| Formula | Space group | Case | Method | Remark | Result |
|---|---|---|---|---|---|
| Sr4CdO5 | No. 166 | - | ML-r2SCAN shifted to the HSE06 gap | - | reciprocal dispersive power 29.5 |
| Sr3NiW2O9 | No. 164 | - | ML-r2SCAN+U shifted to the HSE06 gap | - | index of refraction at 589 nm 2.25 |
| Ca4ScGaFeBiO10 | P1 | - | ML-r2SCAN | - | electron effective mass along the c axis 11.8 m_0 |
| SrLa2Se4 | No. 122 | at 300 kelvin | ML-r2SCAN+rVV10 | - | median phonon group velocity (heat-carrying modes) 2.01 km/s |
| ThCoSi2 | No. 62 | - | ML-r2SCAN+rVV10 | - | energy gain of the FM state over the most stable alternative spin configuration -3 meV per magnetic atom |
| B6As | R-3m | Si on As's site | ML-r2SCAN with HSE06 band edges | further charges may be stable | transition level ε(+1/0) measured down from the CBM 3.20 eV |
| HfCl4 | P2/c | at 300 K | ML-r2SCAN+rVV10 | - | anharmonic linewidth/frequency (heat-capacity-weighted, %) 3.61 |
| Mo9Al2Sb | No. 187 | - | ML-r2SCAN | - | worst-axis resistivity scaling figure of merit ρ0 × λ 20.8 ×10⁻¹⁶ Ω m² |
| Y4PtN | No. 15 | - | ML-r2SCAN | - | dip reflectance 29.2 % |
| melt-quenched amorphous C:H (93 at.% C and 7 at.% H, mass density 3.464 g cm⁻³) | - | - | ML-r2SCAN+rVV10 | a learned potential made the glass; the potential biases the coordination | mean coordination number ⟨r⟩ 4.0 |
| MnV13InRh | No. 160 | - | ML-r2SCAN | - | magnetization 0.018 T |
| K2CaMnCl8 | P-1 | - | ML-r2SCAN+U+rVV10 | - | VB1–VB2 splitting in the spin channel of the VBM 0.034 eV |
| K2SnF6 | P21/c | - | ML-r2SCAN+rVV10 | - | negative ratio of transverse to axial strain 0.296 |
| Ni5SiB | No. 9 | - | ML-r2SCAN | - | Young modulus 208 GPa |
| Ca2DyMoO6 | No. 14 | - | ML-r2SCAN+U | - | universal anisotropy index A^U 0.255 |
| La2Ta3VSbPd | C2/m | - | ML-r2SCAN | - | ρ × λ (best axis) 17.1 ×10⁻¹⁶ Ω m² |